Machine-learning estimates for materials that may not exist (not first-principles results).

Formula; Symmetry; Case; Functional; Remark; Result
Ru₂CuAl₃; Cmmm, #65; (511) surface; ML-DFT (r2SCAN); -; surface energy γ 2.24 J m⁻²
Ca3(VO4)2; P21/c; -; ML-DFT (r2SCAN); -; κL (avg., isotopically pure, 300 K, r2SCAN-BTE) 2.04 W m⁻¹ K⁻¹
amorphous Si22.1Al9.9Y7.5O41.2N19.4; -; -; ML-DFT (r2SCAN); a learned potential made the glass; DC dielectric constant 9.3
Tl in the Pt matrix (T = 600 K); -; -; ML-DFT (r2SCAN); -; Gibbs energy of GB segregation -0.45 eV
a-HfO₂-SiO₂-Al₂O₃ (molar ratio 63.5:30.7:5.8); -; -; ML-DFT (r2SCAN); a learned potential made the glass; DC dielectric constant 12.2
PSF₃; Cc, #9; (201) surface; ML-r2SCAN+rVV10; -; surface energy γ 0.11 J m⁻²
Hf₂GeAs; P4/mmm, #123; (201) surface; an ML model of the study of adsorption in HSE06 (starting from r2SCAN+rVV10's structures); -; hybrid-DFT (HSE06) adsorption energy for *S -1.68 eV
amorphous Sn61Zn32Ge3In4 oxide; -; -; ML-r2SCAN+rVV10; a learned potential made the glass; mass density 6.33 g/cm³
VNbSi4; I4/mmm; (103) surface; ML-r2SCAN+rVV10; -; work function 4.47 eV
a-C₇₀Y₂₃O₇ (ρ = 2.133 g/cm³); -; -; ML-r2SCAN+rVV10; a learned potential made the glass; formation energy E_f -0.47 eV per atom
B3AsO6; C2/c; -; ML-DFT (r2SCAN); -; shear modulus 15.3 GPa
Mo₂B/3C-SiC(100) interface; -; -; ML-r2SCAN with HSE06 band edges; this method failed a lab check; electron Schottky barrier 0.52 eV
amorphous Si27Te55S18; -; -; ML-r2SCAN+rVV10; a learned potential made the glass; Young modulus 14.6 GPa
RbLaCdTe₃; Cmcm, #63; -; ML-r2SCAN+rVV10; -; shear modulus 11.0 GPa
Sc₂VCo₅B₂; P4/mbm, #127; (211) surface; ML-DFT (r2SCAN); -; work function 4.02 eV
Sb(0001)–ML PtSe₂ interface; -; -; ML-r2SCAN+rVV10; -; unrelaxed work of separation W_sep 0.27 J m⁻²
In₂GeTe₄; P-1, #2; -; ML-DD-r2SCANH with spin-orbit coupling; -; estimated band gap Eg 0.77 eV
CaRhIn5; P4/mmm; -; ML-PBEsol+SOC; -; bulk resistivity at room temperature 14.5 micro-ohm cm
Sn in Cu at 700 K; -; -; ML-DFT (r2SCAN); -; Gibbs energy of GB segregation -0.61 eV
Rh₃Zn₅; P4/mmm, #123; -; ML-DFT (r2SCAN); -; plasma frequency 5.09 eV
Tb₀.₈B₀.₂O₁.₅ on top of ML MoSe₂; -; -; ML-r2SCAN with hybrid band edges; "a learned potential made the glass; this method failed a lab check; 4f levels left out"; electron barrier height 3.03 eV
hexagonal YSi₂(10-10)/AlGaN₂(100) [wurtzite (11-20)]; -; -; ML-r2SCAN+rVV10 with HSE06 band edges; this method failed a lab check; electron Schottky barrier 1.58 eV
Zr₂PdZn₆; P-3m1, #164; -; ML-DFT (r2SCAN); -; shear modulus 34.0 GPa
a-GeO₂-Al₂O₃ (molar ratio 74.2:25.8); -; -; ML-DFT (r2SCAN); a learned potential made the glass; DC dielectric constant 7.6
Co₂AgAl; Cmmm, #65; (221) surface; ML-DFT (r2SCAN); -; ΔE_H* (r2SCAN) -0.55 eV
CuC3NH4I; P-1; -; ML-hybrid DFT (HSE06); -; estimated band gap Eg 2.21 eV
SiGe (75% Ge)/AlP heterostructure, pseudomorphic on GaAs(110); -; -; ML-HSE06+SOC; this method failed a lab check; conduction band offset of AlP with respect to Si₀.₂₅Ge₀.₇₅ -0.25 eV
Si(100)/Cu₂GeS₃(010) interface; -; -; ML-r2SCAN+rVV10; this method failed a lab check; work of interfacial separation 1.76 J m⁻²
CsHf₂BiB₄S₁₂; P2₁, #4; -; ML-r2SCAN+rVV10; -; estimated band gap Eg 2.18 eV
double-layer TiCu₂Se₄; -; -; ML-r2SCAN+rVV10; this method failed a lab check; interlayer separation energy 0.367 J m⁻²
Si0.25Ge0.75/Si0.15625Ge0.84375 on Si0.6875Ge0.3125(001); -; -; ML-HSE06+SOC; this method failed a lab check; valence band offset of Si₀.₂₅Ge₀.₇₅ with respect to Si₀.₁₅₆₂₅Ge₀.₈₄₃₇₅ -0.10 eV
a-S₄₄Te₃₁Ge₂₅; -; -; ML-r2SCAN with HSE06's shift; "a learned potential made the glass; this method failed a lab check"; estimated optical gap E_opt from Tauc extrapolation 1.12 eV